Machine-learned estimates follow: all values approximate what the named method would give, and none is a calculation or measurement. Some random noise has been added.

Next is a single Al interstitial next to a substitutional P atom in Ge (Fd-3m), where ML-predicted HSE06 puts the neutral-pair binding energy at 0.92 eV.
Based on ML-predicted r2SCAN, the segregation energy (best interface site versus semiconductor bulk, negative values favour pile-up) for Zn on Si(110) with the In-on-Si substitution at the interface (remark: an idealized interface) is estimated at -1.5 eV.
Note that the ML-predicted r2SCAN minimum segregation energy (interface minus semiconductor interior, at the most favourable site) for the Ni_i defect at an interface site in the Ti2Pd3/Si(001) stack (remark: an idealized interface) is -1.7 eV.
With ML-predicted HSE06, the neutral complex binding energy for a pair of adjacent defects in SiGe, ordered as zinc blende (the real alloy is random) comprising F substituting for Ge and one As atom in place of a host Ge atom is about 0.73 eV.
Question: For Re(0001)/monoclinic tungsten trioxide-type WO3(010) with N at 0.76 monolayer coverage between film and substrate (remark: not checked against measurements), what is the interfacial work of separation in ML-predicted r2SCAN? Answer: 0.16 J/m2.
In ML-predicted HSE06, the sequential binding energy (energy with which the preformed neutral cluster holds one further neutral interstitial) associated with S at an interstitial site bound to a vacancy with four Sn on neighbouring lattice sites in Si (Fd-3m) is about 2.71 eV.
With exchange and correlation described by ML-predicted HSE06, the neutral-state binding energy for the nearest-neighbour pair of the Pd interstitial and Fe occupying one Al site in LaAlO3 is about 1.36 eV.
Applied to W at an interstitial site trapped by a complex of one vacancy and two P on adjoining lattice sites in Ge (remark: all defects neutral), ML-predicted HSE06 gives the interstitial trapping energy as 3.5 eV.
The ML-predicted r2SCAN functional places the best-site segregation energy for an interface between TiN and Si(001) containing substitutional Zn on the Si site (remark: an idealized interface) at -2.4 eV.
The ML-predicted r2SCAN interfacial dopant segregation energy for Ga on a host lattice site at the interface of amorphous Y2Zr2O7 on Si3Ge(001) (remark: an idealized interface; a learned potential made the glass) is -0.4 eV.
[ML-predicted HSE06] The defect binding energy (pair and separate parts all uncharged, positive means bound) for the Y_Si substitutional defect in the first coordination shell of the Pt-on-Si substitution in Si is 1.8 eV.
Within ML-predicted HSE06, the attachment energy (one extra neutral interstitial joining a neutral cluster, positive if bound) for the Si3V cluster in germanium with one Au atom in an interstitial position attached comes to 5.20 eV.
Entry for the Pt3Si/Ge(111) heterointerface hosting P substituting for Ge (remark: an idealized interface): ML-predicted r2SCAN segregation energy (negative when the best interface site is more stable than a site inside the semiconductor) = -1.1 eV.
The ML-predicted r2SCAN prediction for the solute segregation energy (energy with the dopant at its preferred interface site less that with it in the semiconductor) of one Sb atom in place of a host Si atom at the interface between Cr3Ge and SiGe(001) (remark: an idealized interface) is about -1.31 eV.
For the work of separation (relaxed, with the impurity staying on whichever surface gives the lower energy) for ScB2(10-11) (aluminium diboride structure) covered first with S impurities at 8.4e14 cm⁻² and then with AgMg(110) (remark: not checked against measurements), the ML-predicted r2SCAN value is 1.29 J/m².
Question: For substitutional Bi on the O site in the first coordination shell of P substituting for O in rutile SnO2, what is the binding energy (separated minus paired, all defects neutral) in ML-predicted HSE06? Answer: about 0.9 eV.
The ML-predicted r2SCAN prediction for the relaxed film-substrate work of separation of the Sb(0001)/fluorite-type CaF2(111) stack with O at a coverage of 0.86 ML between the layers (remark: not checked against measurements) is 0.04 J/m2.
